orthorhombic MoO3(100)/trigonal GeO2(10-10) junction; ML-r2SCAN+rVV10 with HSE06 band edges; barrier height for holes going from MoO3 to GeO2 0.1 eV
amorphous Si0.71Ta0.29OxNy (N/(N+O) = 0.19); ML-r2SCAN (remark: a learned potential made the glass); energy of formation -2.5 eV/atom
tetragonal O32PdTi15 [P-4m2]; ML-r2SCAN+U; formation energy from the elements -3.1 eV/atom
monoclinic GeN3Ta [C2/m], antisite N on the Ge sublattice (N(Ge)); ML-HSE06 (remark: further charges may be stable); (+1/0) defect level above the top of the valence band 1.4 eV